Estimated by a model fitted to DFT

MgPd(110) deposited on TiSe(10-10) by surrogate r²SCAN+rVV10 -> work of interfacial separation 1.25 J/m²
Ta<sub>2</sub>Se(001) deposited on BaBr<sub>2</sub>(101) by surrogate r²SCAN+rVV10 (remark: this method failed a lab check: work of separation) -> work of interfacial separation 0.26 J/m²
C2/m AlNbO4(110) on Fm-3m RbH(110) by surrogate r²SCAN+rVV10 -> work of interfacial separation 1.2 J/m²
MgB<sub>2</sub>(10-11) deposited on Gd<sub>2</sub>BiO<sub>2</sub>(103) by surrogate r²SCAN+rVV10 -> work of interfacial separation 1.73 J/m²
RbH(100) deposited on SnO<sub>2</sub>(100) by surrogate r²SCAN+rVV10 -> work of interfacial separation 0.55 J/m²
Pm-3m TiRe(100) on I4/mcm TiSb2(101) by surrogate r²SCAN+rVV10 -> work of interfacial separation 3.91 J/m²
Mo<sub>5</sub>Ge<sub>3</sub>(110) deposited on rhombohedral Al<sub>2</sub>O<sub>3</sub>(01-12) by surrogate r²SCAN+rVV10 (remark: this method failed a lab check: work of separation) -> work of interfacial separation 1.32 J/m²
NiSi(001) deposited on Pd<sub>2</sub>B(101) by surrogate r²SCAN+rVV10 -> work of interfacial separation 2.97 J/m²
Mo(110) on O-ended PtCoO2(0001) (delafossite structure) by surrogate r²SCAN+rVV10 (remark: this method has passed no lab check, and failed one on pairs that react) -> work of separation (WoS) 4.33 J/m²
LaGaO<sub>3</sub>(001) deposited on KTaO<sub>3</sub>(110) by surrogate r²SCAN+rVV10 -> work of interfacial separation 2.99 J/m²
P4mm BaTiO3(210) on C2/m Ga2O3(100) by surrogate r²SCAN+rVV10 -> work of interfacial separation 0.91 J/m²
Y(0001) on top of MgGa<sub>2</sub>O<sub>4</sub>(001) (spinel structure) by surrogate r²SCAN+rVV10 (remark: this method failed a lab check: a work of adhesion's change between two substrates) -> work of separation (WoS) 2.06 J/m²